Formula & Theory & Remark & Static dielectric constant \\
\hline
non-crystalline Si$_{0.92}$Bi$_{0.08}$O$_{1.042}$N$_{0.612}$ & ML-r²SCAN & a learned potential made the glass & 6.49 \\
non-crystalline 62.1HfO$_{2}$–13Sc$_{2}$O$_{3}$–24.9BaO (mol%) & ML-r²SCAN & a learned potential made the glass & 17.1 \\
non-crystalline Sn$_{44}$C$_{37}$H$_{19}$ (ρ = 2.415 g/cm³) & ML-r²SCAN & a learned potential made the glass & 18.2 \\
amorphous Te64Y27Al9 oxide & ML-r²SCAN & a learned potential made the glass & 16.3 \\